Estimated by a model fitted to DFT

Task: estimate the estimated HSE06 result for a nearest-neighbor pair of a platinum atom occupying a carbon site and a Ge_C substitution in diamond (C) (remark: shallow levels aren't counted).
Answer: ε(+2/+1) − E_V 0.49 eV

Q: What does ML-r2SCAN give for Hf_i, q = +3 in zinc-blende GaAs?
A: The migration enthalpy is 1.89 eV.

Task: estimate the estimated HSE06 result for Pd on the Si sublattice in the first coordination shell of Si at an interstitial site in diamond cubic Si in Fd-3m.
Answer: neutral binding energy 2.47 eV

Task: estimate the estimated HSE06 result for K on the Si sublattice as a nearest neighbour of the F interstitial in α-quartz SiO2 in P3221 (remark: shallow levels aren't counted).
Answer: transition level below conduction band (-3/-4) 3.13 eV

Q: What does ML-HSE06 give for a single C interstitial as a nearest neighbour of Al at a site normally held by Ga in wurtzite GaN?
A: The defect-pair binding energy for Al_Ga(0) + C_i(0) → Al_Ga–C_i(0) is 0.22 eV.

Task: estimate the surrogate HSE06 result for a complex of substitutional nickel on the gallium sublattice and a Si_Ga substitution in beta-Ga2O3.
Answer: E_B (neutral) 3.09 eV

Task: estimate the ML-HSE06 result for the Cd_Hf substitutional defect as a nearest neighbour of the Na-on-Hf substitution in monoclinic HfO2.
Answer: E_B (neutral) 0.93 eV

Q: What does estimated HSE06 give for the 1NN complex of Fe at a site normally held by Zr with substitutional Nb on the Zr site in monoclinic ZrO2 (remark: shallow levels aren't counted)?
A: The transition level above valence band (-2/-3) is 4.83 eV.

Task: estimate the ML-HSE06 result for the first-neighbour pair formed by Li on the Zn sublattice and a single Re atom replacing Zn in InGaZnO4 in P2/m (an ordered alloy).
Answer: pair binding energy at total charge +2 1.17 eV

Q: What does surrogate HSE06 give for a complex of an Al_i interstitial and an extra, interstitial Mn atom in α-Al2O3?
A: The binding energy of the neutral pair is 2.54 eV.

Task: estimate the ML-estimated HSE06 result for the N_F-Cu_i complex in fluorite CaF2 (remark: shallow levels aren't counted).
Answer: transition level above valence band (0/-1) 4.94 eV

Q: What does ML-estimated DFT-HSE06 give for a substitutional In impurity at the C site neighboring a substitutional vanadium impurity at the Si site in 4H-SiC?
A: The E<sub>bind</sub> (neutral defects, positive if bound) is 1.59 eV.

Task: estimate the ML-r2SCAN result for Te hopping via vacancies in AlN in P63mc (wurtzite, on N's site, paired with a vacancy of N, charge +4).
Answer: kinetic barrier to long-range diffusion 3.44 eV

Task: estimate the ML-estimated HSE06 result for an extra F atom between lattice sites next to a single Si atom replacing Hf in HfZrO4 in Pc (an ordered alloy).
Answer: binding energy in the neutral charge state 0.82 eV

Q: What does surrogate HSE06 give for lutetium at a germanium site next to molybdenum on the germanium site in quartz-type GeO2 (remark: shallow levels aren't counted)?
A: The thermodynamic charge transition level (+1/0) from the valence band is 3.34 eV.

Q: What does ML-HSE06 give for substitutional Be on the Ge sublattice paired with Zn at a Ge site in diamond-cubic Ge in Fd-3m (remark: shallow levels aren't counted)?
A: The transition level below conduction band (-2/-3) is 0.34 eV.